Surrogate-model predictions

We ran estimated HSE06 hybrid DFT on Be on Si's site next to P on Si's site in Si2N2O in Cmc21 (remark: shallow levels aren't counted) and found that its transition level above valence band (0/-1) is 1.11 eV.
We ran surrogate HSE06 hybrid DFT on P on Si's site next to Pd on C's site in 4H-SiC in P63mc (remark: shallow levels aren't counted) and found that its transition level above valence band (+2/+1) is 0.56 eV.
We ran estimated HSE06 hybrid DFT on Si on Hf's site next to interstitial Hf in monoclinic HfO2 in P21/c (remark: shallow levels aren't counted) and found that its transition level above valence band (+4/+3) is 3.3 eV.
We ran ML-HSE06 hybrid DFT on Pd(Si)–V(Si) in zinc blende Si0.5Ge0.5 (atomically ordered alloy) (remark: shallow levels aren't counted) and found that its transition level above valence band (+1/0) is 0.1 eV.
When Li(Ca)–O(F) in cubic calcium fluoride is calculated with ML-HSE06 hybrid DFT (remark: shallow levels aren't counted), the transition level above valence band (+1/0) is 1.71 eV.
When Be(Si)–C(Si) in α-quartz silica in P3221, #154 is calculated with ML-predicted HSE06 hybrid DFT (remark: shallow levels aren't counted), the transition level above valence band (-1/-2) is 3.59 eV.
When Ca(B)–N(i) in zinc blende boron nitride is calculated with ML-predicted HSE06 hybrid DFT (remark: shallow levels aren't counted), the transition level above valence band (+1/0) is 1.33 eV.
When Ga(Sc)–Mg(Sc) in cubic scandium oxide is calculated with ML-HSE06 hybrid DFT (remark: shallow levels aren't counted), the transition level above valence band (+1/0) is 0.71 eV.
When Mn(Hf)–S(O) in ordered Hf0.5Zr0.5O2 in Pc, #7 (atomically ordered alloy) is calculated with ML-HSE06 hybrid DFT (remark: shallow levels aren't counted), the transition level above valence band (+7/+5) is 0.68 eV.
We ran ML-predicted HSE06 hybrid DFT on Ge(Al)–Si(La) in rhombohedral perovskite lanthanum aluminate (remark: shallow levels aren't counted) and found that its transition level above valence band (+3/+2) is 0.02 eV.
We ran surrogate HSE06 hybrid DFT on Be on Zr's site next to Be on Zr's site in monoclinic ZrO2 in P21/c (remark: shallow levels aren't counted) and found that its transition level above valence band (+1/0) is 0.52 eV.
When As(Si)–V(O) in zircon (ZrSiO4) is calculated with ML-HSE06 hybrid DFT (remark: shallow levels aren't counted), the transition level above valence band (+1/-1) is 4.8 eV.
When interstitial Cr next to interstitial H in diamond cubic Si in Fd-3m is calculated with estimated HSE06 hybrid DFT (remark: shallow levels aren't counted), the transition level above valence band (+1/0) is 0.24 eV.
We ran surrogate HSE06 hybrid DFT on Na on Sn's site next to Zr on Sn's site in α-SnO in P4/nmm (remark: shallow levels aren't counted) and found that its transition level above valence band (0/-1) is 0.1 eV.
We ran estimated HSE06 hybrid DFT on V(Zn)–F(i) in zinc oxide (ZnO) (remark: shallow levels aren't counted) and found that its transition level above valence band (+1/0) is 0.35 eV.
We ran surrogate HSE06 hybrid DFT on a vacancy of Cd next to interstitial C in zinc-blende CdTe in F-43m (remark: shallow levels aren't counted) and found that its transition level above valence band (-1/-2) is 1.25 eV.
When C(O)–Cr(i) in α-alumina is calculated with ML-estimated HSE06 hybrid DFT (remark: shallow levels aren't counted), the transition level above valence band (+6/+5) is 0.79 eV.
When Ba(Ga)–Si(As) in gallium arsenide (GaAs) is calculated with surrogate HSE06 hybrid DFT (remark: shallow levels aren't counted), the transition level above valence band (0/-1) is 0.64 eV.
When F on C's site next to Ti on C's site in C in Fd-3m is calculated with ML-estimated HSE06 hybrid DFT (remark: shallow levels aren't counted), the transition level above valence band (0/-1) is 3.08 eV.
We ran ML-HSE06 hybrid DFT on Re(La)–Ta(La) in A-lanthanum oxide (remark: shallow levels aren't counted) and found that its transition level above valence band (+3/+2) is 3.52 eV.
When Zn(Si)–V(N) in beta-silicon nitride in P63/m, #176 is calculated with ML-HSE06 hybrid DFT (remark: shallow levels aren't counted), the transition level above valence band (-2/-3) is 4.87 eV.
We ran surrogate HSE06 hybrid DFT on N(O)–Ce(i) in ceria (CeO2) in Fm-3m, #225 (remark: shallow levels aren't counted) and found that its transition level above valence band (+5/+4) is 1.17 eV.
When As(Al)–Y(Al) in aluminum nitride (AlN) is calculated with estimated HSE06 hybrid DFT (remark: shallow levels aren't counted), the transition level above valence band (+2/0) is 3.08 eV.
We ran ML-HSE06 hybrid DFT on interstitial Cr next to interstitial Ga in wurtzite GaN in P63mc (remark: shallow levels aren't counted) and found that its transition level above valence band (+5/+4) is 0.62 eV.
We ran surrogate HSE06 hybrid DFT on W(In)–V(In) in indium phosphide (InP) (remark: shallow levels aren't counted) and found that its transition level above valence band (0/-1) is 1.24 eV.
We ran ML-predicted HSE06 hybrid DFT on Al on In's site next to Se on O's site in bixbyite In2O3 in Ia-3 (remark: shallow levels aren't counted) and found that its transition level above valence band (+4/+2) is 0.88 eV.
We ran ML-predicted HSE06 hybrid DFT on Y(Cu)–Zn(Cu) in cuprite cuprous oxide (remark: shallow levels aren't counted) and found that its transition level above valence band (+2/+1) is 0.86 eV.
We ran estimated HSE06 hybrid DFT on Ti on Y's site next to a vacancy of Y in cubic Y2O3 in Ia-3 (remark: shallow levels aren't counted) and found that its transition level above valence band (+2/+1) is 0.69 eV.
When N(O)–V(Ti) in tetragonal strontium titanate in I4/mcm, #140 is calculated with ML-predicted HSE06 hybrid DFT (remark: shallow levels aren't counted), the transition level above valence band (+5/+3) is 0.85 eV.
When S(O)–Fe(i) in beta-gallium oxide is calculated with surrogate HSE06 hybrid DFT (remark: shallow levels aren't counted), the transition level above valence band (+2/+1) is 2.18 eV.
We ran ML-HSE06 hybrid DFT on In on W's site next to Li on W's site in 2H-WS2 in P63/mmc (remark: shallow levels aren't counted) and found that its transition level above valence band (-1/-2) is 0.54 eV.